Calculated results with some random noise added

approximate HSE06 run on Si, P_Si–Va_Si finished: donor ionization energy (+1/0) = 1.26 eV